Machine-learning estimates (not simulated directly):

Formula  Symmetry  Case  Theory  Remark  Result
1L BiOI/VN(100) interface  -  -  ML-r²SCAN+rVV10 with HSE06 band edges  this method failed a lab check  electron barrier -0.51 eV
Imma MgB7(001) contacted by I4_1/amd YSi2(001)  -  -  ML-r²SCAN+rVV10 with HSE06 band edges  this method failed a lab check  electron barrier 0.68 eV
non-crystalline TiO2-MgO (molar ratio 65:35)  -  -  ML-r²SCAN+rVV10  a learned potential made the glass  Young's modulus 124 GPa
HfGe2O6  C2/c  -  ML-r²SCAN+rVV10, averaged at 300 K  -  mean hole mass 3.6 mₑ
Li2MgSiTe4(001) surface  I-42m  from the bulk band edges  ML-hybrid DFT (HSE06)  -  ionization potential 5.06 eV
Zn0.875Mg0.125S0.0625Te0.9375–In0.0625Al0.9375As heterointerface, pseudomorphic on GaAs(110)  -  -  ML-HSE06+SOC  this method failed a lab check  electron barrier from the first layer into the second -0.20 eV
K3TbSi2O7  Fmm2  (010) surface  ML-DFT (r2SCAN)  4f levels left out  ionization potential 4.00 eV
BaNdGaO4  P212121  Mg on Nd's site  ML-r²SCAN with HSE06 band edges  further charges may be stable; 4f levels left out  transition level above valence band (0/-1) 1.17 eV
NaPb2BrO6  Fm-3m  -  ML-DFT (r2SCAN)  -  hole mass 2.19 m_e
NaCe2Se4  I-42d  -  ML-DFT (r2SCAN)  -  predicted band gap 0.00 eV
amorphous Al42Si38Th20 oxide  -  -  ML-DFT (r2SCAN)  a learned potential made the glass  formation energy -3.10 eV/atom
non-crystalline Si0.71Ta0.23Ti0.06O1.08N0.69  -  -  ML-DFT (r2SCAN)  a learned potential made the glass  predicted gap with tail states 2.17 eV
IrSiTe3  R-3  Na interstitial defect  an ML model of the study of a defect (r²SCAN+rVV10, against HSE06's band edges)  further charges may be stable  defect's formation energy in mid-gap, under the growth that favours it 1.12 eV
Pnnm In4Se3(100)/P-4m2 InGaAs2(001) [zincblende (100)] junction  -  -  ML-r²SCAN+rVV10 with HSE06 band edges  -  valence offset (film less substrate) -0.09 eV
Fm-3m ZrO2(111) contacted by Pbcn W2C(101)  -  -  ML-r²SCAN+rVV10 with HSE06 band edges  this method failed a lab check  electron barrier 1.30 eV
ScPd2Ga on GaN(0001)  -  -  ML-DFT (r2SCAN)  -  interface energy 0.87 J/m²
BaSr2AlO4Cl  I4/mcm  missing Sr atom, at the allowed chemical potentials that minimize its formation energy  ML-r²SCAN with HSE06 band edges  further charges may be stable  formation energy with Fermi level in mid gap -0.45 eV
BaCu4As3  P4/mmm  -  ML-DFT (r2SCAN)  -  plasma frequency 3.97 eV
LaCuAu2  C2/c  -  ML-DFT (r2SCAN)  -  shear modulus 24.1 GPa
Ti3Ir on α-Ga2O3(0001)  -  -  ML-DFT (r2SCAN)  -  interface energy -3.75 J/m²
ErCdAsS4  Imma  -  ML-DFT (r2SCAN)  4f levels left out  predicted band gap 1.48 eV
Ni2Si4O9F2  C2/m  missing F atom, at the allowed chemical potentials that minimize its formation energy  ML-r²SCAN with HSE06 band edges  further charges may be stable  formation energy with Fermi level in mid gap 1.34 eV
Si(001)–LaB6 interface, with As segregation  -  -  ML-DFT (r2SCAN)  -  interface energy 1.38 J/m²
Ga2AsSb(001)–Ni5Ga3 interface  -  -  ML-r²SCAN with HSE06 band edges  this method failed a lab check  electron barrier 0.17 eV